Surrogate-model predictions

1. V6Si5 (011)/RbHoO2 (0001) interface: surrogate r2SCAN+rVV10 (remark: this method failed a lab check: work of separation) work of separation 0.39 J/m²
2. PdSi (011)/Nb4N5 (100) interface: surrogate r2SCAN+rVV10 work of separation 1.93 J/m²
3. P63/mmc BaNiO3(11-20) on P42/ncm AuI(001): surrogate r2SCAN+rVV10 work of separation 0.37 J/m²
4. Pt2Si (100)/IrP3 (110) interface: surrogate r2SCAN+rVV10 (remark: this method failed a lab check: work of separation) work of separation 2.31 J/m²